hexagonal AgCuBi₂O₄ in P6̄m2, La_Bi
functional: ML-HSE06
remark: further charges may be stable
charge-state transition level (1+/0) referenced to the VBM: 0.20 eV

monoclinic Mg₂GeSiP₄ in C2/m, V_Si
functional: ML-r2SCAN with HSE06 band edges
remark: further charges may be stable
charge-state transition level (1+/0) referenced to the VBM: 0.52 eV

orthorhombic Li₆NCl₃ in Ibca, C_N
functional: ML-HSE06
remark: further charges may be stable
charge-state transition level (1+/0) referenced to the VBM: 1.25 eV

hexagonal SrLiP in P6₃/mmc, Sr_Li
functional: ML-r2SCAN with HSE06 band edges
remark: further charges may be stable
charge-state transition level (1+/0) referenced to the VBM: 1.78 eV

InSiSe3 in P-31m, Br on Se's site
functional: ML-HSE06
remark: further charges may be stable
charge-state transition level (1+/0) referenced to the VBM: 1.64 eV

Al4GeO8 in C2/m, Sb on Ge's site
functional: ML-HSE06
remark: further charges may be stable
charge-state transition level (1+/0) referenced to the VBM: 4.33 eV

rhombohedral In₂S₃ in R3̄c, Ru_In
functional: ML-r2SCAN with HSE06 band edges
remark: further charges may be stable
charge-state transition level (1+/0) referenced to the VBM: 0.99 eV

orthorhombic FeAs₂ in Pnnm, B_As
functional: ML-r2SCAN with HSE06 band edges
remark: further charges may be stable
charge-state transition level (1+/0) referenced to the VBM: 0.58 eV

orthorhombic Ge₃N₄ in Imma, O_N
functional: ML-r2SCAN with HSE06 band edges
remark: further charges may be stable
charge-state transition level (1+/0) referenced to the VBM: 2.87 eV

trigonal SrZn₂S₃ in P3̄m1, Sᵢ
functional: ML-HSE06
remark: further charges may be stable
charge-state transition level (1+/0) referenced to the VBM: 0.46 eV

CdSe in P63mc, Er on Cd's site
functional: ML-HSE06
remark: further charges may be stable; 4f levels left out
charge-state transition level (1+/0) referenced to the VBM: 1.57 eV

monoclinic Cu₂HgGeSeS₃ in Cm, La_Hg
functional: ML-DD-RSH-CAM
remark: further charges may be stable
charge-state transition level (1+/0) referenced to the VBM: 1.27 eV